ML-r²SCAN predicts that the (010) facet of Sr$_3$Ca$_2$Mg (Cmmm, orthorhombic) has a work function φ of 2.72 eV. ML-r²SCAN gives Zr3PdPt2In2Al (Amm2) a plasma frequency of 2.83 eV.